CaIrAu(121) surface (Imma); ML-r2SCAN meta-GGA; work function 3.7 eV
NaScMo2O8 (P2); ML-r2SCAN meta-GGA; bulk modulus B 88 GPa
CaZrPt6 (P4/mmm); ML-r2SCAN meta-GGA; bulk resistivity at room temperature 16 μΩ cm
amorphous Si57N43 at 2.252 g/cm³; ML-r²SCAN+rVV10 (remark: a learned potential made the glass); E_form -0.6 eV/atom
Sr3InN3(10-11) surface (P6_3/m); ML-r2SCAN meta-GGA; surface energy per unit area 0.8 J m⁻²
cubic KBr(100) on top of ZnSiC2(100) (Pna2_1), lattice match 2; ML-r²SCAN+rVV10 (remark: this method failed a lab check); ideal work of separation (W_sep) 0.4 J m⁻²
CaNb6Ga (I4/mmm); ML-r2SCAN meta-GGA; predicted E_g 0.0 eV
Cr(110)/BaSO4(100) interface; ML-r²SCAN+rVV10 (remark: this method failed a lab check); separation work 0.8 J m⁻²
BaCaAl4O8(001) surface (Imm2); ML-r2SCAN meta-GGA; ionisation energy 5.5 eV
TlNbOI4 (C2); ML-r2SCAN meta-GGA; heat of formation -1.1 eV/atom
crystalline Nb3HfC4 on an a-ZrO2 substrate; ML-r2SCAN meta-GGA (remark: a learned potential made the glass); unrelaxed interfacial separation energy per unit area 1.9 J m⁻²
tin nitride (Fd-3m), H_{i} center; ML-r²SCAN with HSE06 band edges (remark: further charges may be stable); (+/0) charge transition level above the VBM 1.6 eV
SrHfO3/LaSc0.5In0.5O3 interface, strained to BaSnO3 (001); an ML model of a dielectric-dependent hybrid with spin–orbit coupling (remark: this method failed a lab check); valence band offset (SrHfO3 relative to LaSc0.5In0.5O3) -0.5 eV
Ga10Fe9Ag6Ir6Au9(101) surface (I4/mmm); ML-r2SCAN meta-GGA; surface energy per unit area 1.3 J m⁻²
glassy Si41.5Ca1.3O3.4N53.8; ML-r2SCAN meta-GGA (remark: a learned potential made the glass); zero-frequency dielectric constant 9
Zn0.75Cd0.25Se0.25Te0.75/In0.1875Ga0.8125Sb interface, strained to GaSb (001); ML-HSE06 with spin–orbit coupling (remark: this method failed a lab check); valence band offset (Zn0.75Cd0.25Se0.25Te0.75 relative to In0.1875Ga0.8125Sb) -0.9 eV
CsLa2AgSe4(001) surface (C2/m); ML-r²SCAN+rVV10; surface energy per unit area 0.4 J m⁻²
bilayer MnSb2F12; ML-r²SCAN+rVV10 (remark: this method failed a lab check); work of adhesion (W_ad) 0.28 J m⁻²
glassy W18.3B5.3Zr4.5O71.9; ML-r²SCAN+rVV10 (remark: a learned potential made the glass); E 41 GPa
F-43m CuCl(110) on Pa-3 SrN2O6(111); ML-r²SCAN+rVV10 with HSE06 band edges; valence band offset (CuCl relative to SrN2O6) 4.1 eV
glassy Hf30.9Ga3.8O60.7N4.6; ML-r²SCAN with HSE06's shift (remark: a learned potential made the glass; this method failed a lab check); predicted E_g (Tauc) 4.5 eV
Al(001)/LiNbO3(11−20) interface; ML-r²SCAN+rVV10 (remark: this method failed a lab check); separation work 1.2 J m⁻²
LaAg2Pb(100) surface (Pnma); ML-r2SCAN meta-GGA; work function 3.0 eV
Sr8MgAg2 (C2/m); ML-r2SCAN meta-GGA; free-carrier plasma frequency 2.1 eV
Y3Pd2Al7 (Fm-3m); ML-r2SCAN meta-GGA; predicted E_g 0.0 eV
single-layer InSe on a Ca2N electrode; ML-r²SCAN+rVV10; unrelaxed separation energy per unit area 2.4 J m⁻²
Cd2GeSnP4 (I-4); ML-r²SCAN+rVV10; predicted E_g 1.0 eV
CaTlSbMoO8 (P4mm); ML-r2SCAN meta-GGA; heat of formation -1.8 eV/atom
β-Al0.75In0.25GaO3/β-Al0.5Ga1.5O3 interface, strained to β-Al0.75Ga1.25O3 (−201); an ML model of a dielectric-dependent hybrid with spin–orbit coupling (remark: this method failed a lab check); conduction band offset (β-Al0.5Ga1.5O3 relative to β-Al0.75In0.25GaO3) -0.1 eV
single-layer BiOCl on a Mo(110) electrode; ML-r²SCAN+rVV10 with HSE06 band edges (remark: this method failed a lab check); n-type Schottky barrier -0.4 eV
apatite Ca5P3O12F(0001)/hexagonal SrIn2P2(0001) heterointerface; ML-r²SCAN+rVV10 with HSE06 band edges; valence band offset (Ca5P3O12F relative to SrIn2P2) -3.9 eV
CdBi2F8(100) surface (Pca2_1), from the bulk band edges; ML-r2SCAN meta-GGA; ionisation energy 8.2 eV